# Properties predicted by machine learning for real and hypothetical materials (not simulated directly)

We ran ML-r2SCAN and r2SCAN+rVV10 on Cd3Al2Ge3O12 garnet and found that its static dielectric constant κ is 10.
When orthorhombic NdCrO3 is calculated with ML-r2SCAN+U and HSE06, the static dielectric constant κ is 17.
When Li2WO4·H2O (space group Ama2) is calculated with ML-r²SCAN, the static dielectric constant κ is 4.7.
When BaPt(NbO4)2 (space group C2/m) is calculated with ML-r²SCAN, the static dielectric constant κ is 13.